{"formula": "YPd3Si2", "sg": "C2/m, #12", "xc": "ML-r2SCAN meta-GGA", "plasma frequency [eV]": 2.97}
{"formula": "Y4Pd3Ge", "sg": "Pmm2, #25", "xc": "ML-r2SCAN, from the Fermi surface", "mean plasma frequency [eV]": 3.11}
{"formula": "RbLa2Se6", "sg": "R3, #146", "xc": "ML-r2SCAN+rVV10", "plasma frequency [eV]": 1.63}
{"formula": "La2HfScGaPtO", "sg": "I4/mmm, #139", "xc": "ML-r2SCAN meta-GGA", "plasma frequency [eV]": 2.39}
{"formula": "NbIr", "sg": "Cm, #8", "xc": "ML-r2SCAN meta-GGA", "plasma frequency [eV]": 4.60}
{"formula": "Lu11Se16", "sg": "P-4m2, #115", "xc": "ML-r2SCAN+rVV10", "plasma frequency [eV]": 2.19}
{"formula": "MoRu3Al2", "sg": "P4/mmm, #123", "xc": "ML-r2SCAN meta-GGA", "plasma frequency [eV]": 5.37}
{"formula": "NdNiSn", "sg": "Pnma", "xc": "ML-r2SCAN meta-GGA", "plasma frequency [eV]": 2.91}
{"formula": "In2Mo3S6", "sg": "P6_3/mmc, #194", "xc": "ML-r2SCAN meta-GGA", "plasma frequency [eV]": 2.19}
{"formula": "NaCaSi4", "sg": "R-3m", "xc": "ML-r2SCAN meta-GGA", "plasma frequency [eV]": 3.51}
{"formula": "ZnSi2Bi2", "sg": "Pbca, #61", "xc": "ML-r2SCAN+rVV10", "plasma frequency [eV]": 2.34}
{"formula": "La2Sc3Ni5", "sg": "P63/mmc", "xc": "ML-r2SCAN meta-GGA", "plasma frequency [eV]": 2.54}